Estimates, from a fitted model

For each compound: ML-estimated enthalpy of formation from the elements [eV/atom]; ML-estimated volume per atom V₀ [Å³/atom]
orthorhombic La7In2 (Cmmm, no. 65) -0.34, 33.9
Al2Hf3 -0.40, 19.58
HoCa2GaO5 -3.2, 13.42
GdH -0.61, 17.24
AgSb 0.02, 23.0
K2Ni4S4Se -0.75, 20.3
Li2BO3 -2.5, 9.16
Cu0.92Hg2.0079Cd0.0621S4 -0.22, 22.3
La6Pr12Se9S6N8 -2.1, 24.2
Na2SiNiO4 -2.3, 12.16
tetragonal Ho3Al (I4/mcm, no. 140) -0.29, 26.9
S2C2 0.37, 24.1
Pd3O4 -0.51, 11.95
SnAs6O11 -1.4, 15.46
MnIn4 -0.05, 24.2
ZnPdSe3 -0.45, 21.9
orthorhombic NdO3Yb (Pnma, no. 62) -3.7, 14.10
RbSe3BrCl14 -0.60, 28.7
Ge7Ir3 -0.31, 16.18
Cs6Ge3PdSe11 -1.0, 35.6
Hf2Co -0.35, 18.01
Ag5Te3 -0.12, 23.8
Sr3N2 -0.70, 22.8
Zn0.6Cd0.4Sb -0.07, 26.1